Estimates for ideal, clean interfaces

| compound | method | remark | W_sep [J/m^2] |
|---|---|---|---|
| TiN(001) on HfSiO4(100) (zircon structure) | ML-predicted r2SCAN+rVV10 | this method failed a lab check: a work of adhesion's change between two substrates | 0.77 |
| Pb(111) on Ta-ended Ta2N(0001) (ε-Fe2N structure) | ML-predicted r2SCAN+rVV10 | this method has passed no lab check, and failed one on pairs that react | 2.71 |
| Mo3B2 (201) (P4/mbm)/Fe3O4 (110) (Fd-3m) | ML-predicted r2SCAN+rVV10 | - | 3.36 |
| NbSe2 (0001) (P6_3/mmc)/CuBS2 (110) (I-42d) | ML-predicted r2SCAN+rVV10 | this method failed a lab check: work of separation | 0.3 |
| YMg (100) (Pm-3m)/Cr5B3 (101) (I4/mcm) | ML-predicted r2SCAN+rVV10 | - | 3.62 |
| Ag2O (110) (Pn-3m)/SiO2 (100) (P4_12_12) | ML-predicted r2SCAN+rVV10 | - | 2.76 |
| YAg (110) (Pm-3m)/NaCl (100) (Fm-3m) | ML-predicted r2SCAN+rVV10 | this method failed a lab check: work of separation | 0.41 |
| Zr3Al3C5 (0001) (P6_3/mmc)/YH2 (111) (Fm-3m) | ML-predicted r2SCAN+rVV10 | - | 1.69 |
| Ti5Si4 (100) (P4_12_12)/Ca2GeO4 (101) (Pnma) | ML-predicted r2SCAN+rVV10 | this method failed a lab check: work of separation | 1.83 |
| Mg (0001) deposited on Ta2Si (112) (CuAl2 type) | ML-predicted r2SCAN+rVV10 | this method has passed no lab check, and failed one on pairs that react | 2.3 |
| ZrRu (100) (Pm-3m)/TiAlN2 (001) (P4/mmm) [rock salt (100)] | ML-predicted r2SCAN+rVV10 | - | 3.67 |
| FePt (001) (P4/mmm)/Na (110) (Im-3m) | ML-predicted r2SCAN+rVV10 | - | 1.75 |
| MoSi2 (110) (I4/mmm)/TlInS2 (0001) (P6_3/mmc) | ML-predicted r2SCAN+rVV10 | this method failed a lab check: work of separation | 0.86 |
| Hf (0001) (P6_3/mmc)/Nb3Sn (100) (Pm-3n) | ML-predicted r2SCAN+rVV10 | - | 3.9 |
| TiRe (110) (Pm-3m)/CaS (100) (Fm-3m) | ML-predicted r2SCAN+rVV10 | this method failed a lab check: work of separation | 1.43 |
| Ce (111) deposited on CoO-terminated PtCoO2 (01−11) (delafossite type) | ML-predicted r2SCAN+rVV10 | this method has passed no lab check, and failed one on pairs that react | 4.05 |
| Rh(111) on Sb2O3(100) (valentinite structure) | ML-predicted r2SCAN+rVV10 | this method failed a lab check: a work of adhesion's change between two substrates | 0.8 |
| Ta5Ge3 (110) (I4/mcm)/Li2CN2 (101) (I4/mmm) | ML-predicted r2SCAN+rVV10 | this method failed a lab check: work of separation | 1.59 |
| Pm-3m VTc(111) on Fm-3m InTe(100) | ML-predicted r2SCAN+rVV10 | - | 2.54 |
| I4/mcm Ta2B(211) on Pm-3m TiRe(100) | ML-predicted r2SCAN+rVV10 | - | 5.91 |
| TiIr3 (100) (Pm-3m)/YAg (100) (Pm-3m) | ML-predicted r2SCAN+rVV10 | - | 4.6 |
| TiSi2 (021) (Cmcm)/TaAs (103) (I4_1md) | ML-predicted r2SCAN+rVV10 | - | 2.85 |
| MgH2 (100) (P4_2/mnm)/SiC (110) (F-43m) | ML-predicted r2SCAN+rVV10 | - | 3.48 |
| CuAu3 (110) (Pm-3m)/CuGaSe2 (103) (I-42d) | ML-predicted r2SCAN+rVV10 | this method failed a lab check: work of separation | 1.3 |